Predictions of a model fitted to DFT (not first-principles results).

interface of In$_{0.5}$Ga$_{0.5}$As$_{0.4375}$Sb$_{0.5625}$ with In$_{0.1875}$Al$_{0.8125}$As$_{0.5}$Sb$_{0.5}$, (001) orientation, at the in-plane lattice constant of InAs; ML-HSE06 with spin–orbit coupling (remark: this method failed a lab check); electron barrier from the first layer into the second: 0.75 eV
GaP/Zn0.3125Cd0.25Mg0.4375S on InP(001); ML-HSE06 with spin–orbit coupling (remark: this method failed a lab check); electron barrier from the first layer into the second: 0.31 eV
interface of Hg$_{0.5625}$Zn$_{0.4375}$S with AlP$_{0.875}$Sb$_{0.125}$, (001) orientation, at the in-plane lattice constant of AlAs; ML-HSE06 with spin–orbit coupling (remark: this method failed a lab check); electron barrier from the first layer into the second: 0.76 eV
interface of Ge with Si$_{0.6875}$Ge$_{0.28125}$Sn$_{0.03125}$, (001) orientation, at the in-plane lattice constant of Ge; ML-HSE06 with spin–orbit coupling (remark: this method failed a lab check); electron barrier from the first layer into the second: -0.48 eV